Estimates for ideal, clean interfaces

| Crystal | Theory | Remark | Work of separation [J/m²] |
|---|---|---|---|
| R-3c Ti2O3(11-20) on P63/mmc NbSe2(0001) | surrogate r2SCAN+rVV10 | - | 0.8 |
| cubic lead(110)/trigonal magnesium chloride (0001) interface | surrogate r2SCAN+rVV10 | this method failed a lab check: work of separation | 0.19 |
| cubic Nb3Au(110)/hexagonal Ti2AlN(0001) interface | surrogate r2SCAN+rVV10 | - | 4.46 |
| tungsten(111) (Im-3m)/rhombohedral RbLuS2(10-11) interface | surrogate r2SCAN+rVV10 | this method failed a lab check: work of separation | 0.98 |
| I4/mmm Mn2Au(110) on Pm-3n Nb3Te(111) | surrogate r2SCAN+rVV10 | - | 2.9 |
| hexagonal YCu5(0001)/tetragonal CuPN2(100) interface | surrogate r2SCAN+rVV10 | this method failed a lab check: work of separation | 3.54 |
| tetragonal iron palladium (001)/cubic LaPt2(110) interface | surrogate r2SCAN+rVV10 | - | 3.29 |
| sodium tantalate (001) with an aluminum(111) overlayer | surrogate r2SCAN+rVV10 | this method failed a lab check: a work of adhesion's change between two substrates | 0.96 |
| orthorhombic Pd3S(001)/cubic HoHg(100) interface | surrogate r2SCAN+rVV10 | - | 3.98 |
| hexagonal cobalt(0001)/cubic lithium telluride (110) interface | surrogate r2SCAN+rVV10 | this method failed a lab check: work of separation | 1.09 |
| cubic magnesium ditelluride (100)/tetragonal calcium tungstate (112) interface | surrogate r2SCAN+rVV10 | - | 0.72 |
| trigonal Ni2In3(10-10)/cubic lead sulfide (111) interface | surrogate r2SCAN+rVV10 | this method failed a lab check: work of separation | 1 |